Estimates, from a fitted model

For each compound: ML-estimated resistivity ρ [μΩ cm]; ML-estimated melting point [kelvins]; ML-estimated elastic modulus [gigapascals]; ML-estimated highest zone-centre phonon frequency [cm⁻¹]; ML-estimated volume per atom [Å³ per atom]
Eu0.16Bi1.84Pt | 100 1049 75 157 25
Mg0.9Cd0.1 | 11 811 52 273 23
Ce2Ni21Ga6 | 61 1426 192 319 12.6
Yb<sub>0.75</sub>Ga<sub>0.25</sub> | 68 1007 41.0 142 30
VPtP | 300 1568 221 442 13.7
tin ditelluride | 130 842 36.7 173 31
Rh<sub>2</sub>Zr | 78 2001 235 272 16.0
CdTb<sub>4</sub>La | 120 1210 52 132 31
Zr2Ti5Si10 | 37 1963 261 443 15.2
V11Si8 | 140 2122 289 521 13.2
SmAsAu | 150 1711 111 185 22
VYb<sub>5</sub>C<sub>6</sub> | 130 2010 149 912 14.1
Ga<sub>9</sub>Pd<sub>4</sub>Ce<sub>11</sub> | 160 1244 70 199 24
Nb<sub>16</sub>SiPd<sub>2</sub>Au<sub>2</sub> | 120 1883 226 313 17.3
Zr<sub>0.94</sub>Ti<sub>0.06</sub>N (#225) | 19 3194 391 541 11.9
SrMg<sub>0.05</sub>Al<sub>0.95</sub>Ge (#187) | 80 1348 79 372 25
MoFe<sub>2</sub>Ti | 67 1786 235 294 13.2
In<sub>6</sub>Ti<sub>10</sub>O (#162) | 150 1650 137 405 17.7
Ca3Ge4Co4 | 110 1361 119 309 17.9
LuSiCl | 56 1346 70 410 21
EuGe<sub>6</sub> (#63) | 130 853 93 254 21
PdTaSe<sub>5</sub> (#63) | 63 1113 47.7 286 22
Ti4Te2O (Fd-3m) | 320 1798 110 453 17.8
SmGeOs | 140 1922 154 246 19.6
Bi<sub>2</sub>GaCe | 110 1093 65 177 29
Ni<sub>4</sub>CaAs<sub>2</sub> | 62 1392 148 288 14.5
Nd2Rh2Pb | 53 1459 83 189 23
Ba<sub>0.25</sub>Y<sub>0.75</sub>Al<sub>4</sub>Ni | 29 1427 144 355 17.9
Sn<sub>2</sub>NiCe | 53 1514 102 217 23
NiAlGe (P4/nmm) | 15 1315 151 312 14.7
Zn2Ir | 24 1347 142 236 15.3
tetragonal Ge₂Pd₂Sm (#139) | 41 1673 113 249 18.3